AgGdSn(101̄2) slab in #194 by ML-r2SCAN meta-GGA → surface energy 0.98 J/m²
CsHgBr3 in P3121 by ML-r²SCAN and r²SCAN+rVV10 → electronic permittivity 3.93
Ag with Tl in solid solution (400 K) by ML-r2SCAN meta-GGA → free energy of segregation to grain boundaries -0.28 eV
Ge₅Si₁₁ in #1, B replacing Ge, in the growth that favours it most by ML-r²SCAN with HSE06 band edges (remark: further charges may be stable) → formation energy with Fermi level in mid gap 0.60 eV
Ba₂Nb₂O₅ in #160 by ML-r2SCAN meta-GGA → bulk modulus 138 GPa
single-layer MoSSe (Se side down) in contact with Cd(101̄0) by ML-r²SCAN+rVV10 with HSE06 band edges (remark: this method failed a lab check) → electron barrier 0.68 eV
Sr₃V₂O₈(011̄2)/Ge(110) stack, coincidence cell 2 by ML-r²SCAN+rVV10 with HSE06 band edges → valence offset (film less substrate) -4.39 eV
AlCa₂N₄Sr₂Ti in #160 by ML-r2SCAN meta-GGA → formation energy -1.15 eV per atom
amorphous Si84Mg16 oxynitride with 28% N by ML-r2SCAN meta-GGA (remark: a learned potential made the glass) → predicted gap with tail states 3.65 eV
La₂Rh₃Sn₂(110) slab in #199 by ML-RPBE → adsorption energy of CO by RPBE -1.81 eV
BiCoO₆Ti in #102 by ML-r²SCAN+U → hole mass 3.9 m_e
Rh6Ag5Bi in P21/m, (001) surface by ML-r2SCAN meta-GGA → work function 4.37 eV
Cu₂Ni₃Zr(101̄0) slab in #191 by ML-r2SCAN meta-GGA → adsorption energy of S by r2SCAN -3.30 eV
Au₆Cu₃₂K₂Na in #164 by ML-r2SCAN meta-GGA → predicted band gap 0.00 eV
Rb2LiTaSe4 in Fddd, (110) surface by ML-r2SCAN meta-GGA → surface energy 0.15 J/m²
F₇PtY(001) slab in #4, from the bulk band edges by ML-r2SCAN meta-GGA → ionization potential 9.72 eV
YRh2Al5 in Immm, (001) surface by ML-BEEF-vdW, on RPBE's structures → adsorption energy of CO by BEEF-vdW -1.25 eV
Ta₂O₅(100)–RuAl(110) interface by ML-r²SCAN+rVV10 with HSE06 band edges → electron barrier 1.03 eV
single-layer Bi₂Se₃ in contact with Ru(0001) by ML-r²SCAN+rVV10 → unrelaxed work of separation 2.11 J/m²
Mn3InO6 in Ia-3 by ML-r²SCAN+U → hole mass 4.2 m_e
wadeite (K₂O₉Si₃Zr), Ga replacing Zr by ML-HSE06 hybrid DFT (remark: further charges may be stable) → transition level above valence band (0/-1) 1.14 eV
W₂C(111)–Ir(111) interface by ML-r²SCAN+rVV10 (remark: this method failed a lab check) → work of separation 4.34 J/m²
BaCr₂Te₄ in #13 by ML-r²SCAN+rVV10 (remark: without LO-TO splitting) → highest zone-center phonon frequency 243 cm⁻¹
AsKLiNa in #164 by ML-r²SCAN, quasi-harmonic to first order → mean linear thermal expansion at 300 K by r2SCAN 30.8 10⁻⁶/K